Surrogate-model predictions

Q: What does ML-predicted r²SCAN+rVV10 give for Pm-3n Mo3Si(100) on Fm-3m K2PtCl6(100) (remark: this method failed a lab check: work of separation)?
A: The work of separation (WoS) is 1.7 J/m2.

Task: estimate the ML-predicted r²SCAN+rVV10 result for ZrC(100) grown on Cr2AlC(0001).
Answer: work of separation (WoS) 3.8 J/m2

Task: estimate the ML-predicted r²SCAN+rVV10 result for Ag2ZnSnS4(110) grown on monoclinic HfO2(111).
Answer: work of separation (WoS) 0.8 J/m2

Q: What does ML-predicted r²SCAN+rVV10 give for VRh3(111) grown on Sc3InN(111)?
A: The work of separation (WoS) is 4.3 J/m2.

Q: What does ML-predicted r²SCAN+rVV10 give for BP(110) grown on CdZnTe2(100) [zincblende (110)]?
A: The work of separation (WoS) is 0.8 J/m2.

Q: What does ML-predicted r²SCAN+rVV10 give for YbHg(110) grown on TlBiS2(01-12) (remark: this method failed a lab check: work of separation)?
A: The work of separation (WoS) is 1.3 J/m2.

Q: What does ML-predicted r²SCAN+rVV10 give for Ir(111) on Sr-ended SrMoO3(001) (cubic perovskite structure) (remark: this method has passed no lab check, and failed one on pairs that react)?
A: The interfacial cleavage energy is 1.7 J/m2.

Q: What does ML-predicted r²SCAN+rVV10 give for In(001) grown on DyH2(111)?
A: The work of separation (WoS) is 1.3 J/m2.

Q: What does ML-predicted r²SCAN+rVV10 give for Pm-3m ScAl3(111) on Pm-3m CoAl(110)?
A: The work of separation (WoS) is 3.3 J/m2.

Q: What does ML-predicted r²SCAN+rVV10 give for Cmc21 MoP2(111) on R-3m MoB2(10-14)?
A: The work of separation (WoS) is 2.8 J/m2.

Task: estimate the ML-predicted r²SCAN+rVV10 result for BaAg2(011) grown on Tc(10-10).
Answer: work of separation (WoS) 2.3 J/m2

Task: estimate the ML-predicted r²SCAN+rVV10 result for GaAs(110) grown on MgSiAs2(110).
Answer: work of separation (WoS) 0.9 J/m2

Q: What does ML-predicted r²SCAN+rVV10 give for Cu2CdSnTe4(001) grown on SrTiO3(100)?
A: The work of separation (WoS) is 0.6 J/m2.

Task: estimate the ML-predicted r²SCAN+rVV10 result for the Ce(111)/MoN(10−11) interface (remark: this method has passed no lab check, and failed one on pairs that react).
Answer: interfacial cleavage energy 3.4 J/m2

Task: estimate the ML-predicted r²SCAN+rVV10 result for LaH2(111) grown on Pt3Te4(0001).
Answer: work of separation (WoS) 2 J/m2

Task: estimate the ML-predicted r²SCAN+rVV10 result for MgO(100) grown on SrF2(111).
Answer: work of separation (WoS) 0.4 J/m2

Q: What does ML-predicted r²SCAN+rVV10 give for K3As(10-10) grown on CaNb2O6(100)?
A: The work of separation (WoS) is 1.1 J/m2.

Task: estimate the ML-predicted r²SCAN+rVV10 result for PtSb(10-10) grown on B(11-20) (remark: this method failed a lab check: work of separation).
Answer: work of separation (WoS) 2.1 J/m2

Q: What does ML-predicted r²SCAN+rVV10 give for C2/c Ta2O5(100) on R-3m Cs2O(0001)?
A: The work of separation (WoS) is 0.5 J/m2.

Task: estimate the ML-predicted r²SCAN+rVV10 result for hexagonal GaN(10-10) grown on InNbO4(010).
Answer: work of separation (WoS) 2 J/m2

Task: estimate the ML-predicted r²SCAN+rVV10 result for I4/mcm Hf2Ge(211) on Pm-3m LaMg(100).
Answer: work of separation (WoS) 2.4 J/m2

Q: What does ML-predicted r²SCAN+rVV10 give for the Rh(111)/NaF(110) interface (remark: this method failed a lab check: a work of adhesion's change between two substrates)?
A: The interfacial cleavage energy is 0.6 J/m2.

Q: What does ML-predicted r²SCAN+rVV10 give for MgV2O6(10-1) grown on Sc2O2S(0001)?
A: The work of separation (WoS) is 1.1 J/m2.

Q: What does ML-predicted r²SCAN+rVV10 give for Pd3S(001) grown on Zr(0001)?
A: The work of separation (WoS) is 4.3 J/m2.

Task: estimate the ML-predicted r²SCAN+rVV10 result for P-4m2 InGaSb2(001) [zincblende (100)] on Amm2 BaTiO3(100).
Answer: work of separation (WoS) 0.7 J/m2

Task: estimate the ML-predicted r²SCAN+rVV10 result for P63/mmc Co(10-10) on Fmmm Rb2P3(111) (remark: this method failed a lab check: work of separation).
Answer: work of separation (WoS) 1.5 J/m2

Task: estimate the ML-predicted r²SCAN+rVV10 result for ThOS(001) grown on SrHfO3(010).
Answer: work of separation (WoS) 1 J/m2

Q: What does ML-predicted r²SCAN+rVV10 give for Cu3Sn(001) grown on SrZnF4(101) (remark: this method failed a lab check: work of separation)?
A: The work of separation (WoS) is 0.7 J/m2.

Q: What does ML-predicted r²SCAN+rVV10 give for V3B2(110) grown on Be(10-11)?
A: The work of separation (WoS) is 4.4 J/m2.

Q: What does ML-predicted r²SCAN+rVV10 give for Pnma TiB(001) on Fm-3m NdTe(100)?
A: The work of separation (WoS) is 2.1 J/m2.

Task: estimate the ML-predicted r²SCAN+rVV10 result for CuTe(001) grown on YSb(100).
Answer: work of separation (WoS) 0.4 J/m2

Task: estimate the ML-predicted r²SCAN+rVV10 result for CaP(10-10) grown on CuGaS2(101).
Answer: work of separation (WoS) 1.1 J/m2